Machine-learning estimates, not calculations

Q: What does ML-estimated HSE06 give for the 1NN complex of the Na_Al substitutional defect with As at a site normally held by O in α-Al2O3 (remark: shallow levels aren't counted)?
A: The transition level for 0/-1 relative to the VBM is 2.93 eV.

Task: estimate the estimated HSE06 result for the Ga_Si-Na_Si complex in zinc-blende SiGe (space group F-43m) (an ordered alloy) (remark: shallow levels aren't counted).
Answer: transition level above valence band (0/-1) 0.25 eV

Task: estimate the surrogate HSE06 result for the V_O defect and Zn substituting for Zr on neighbouring sites in Hf0.5Zr0.5O2 in hafnia's polar orthorhombic form, with Hf and Zr in alternate (001) planes (remark: shallow levels aren't counted).
Answer: position of the -2/-4 level above the VBM 5.32 eV

Q: What does ML-estimated HSE06 give for a single La atom replacing Ga and the Cu_i defect side by side in beta-Ga2O3 (remark: shallow levels aren't counted)?
A: The thermodynamic +1/-1 level above the valence band is 4.06 eV.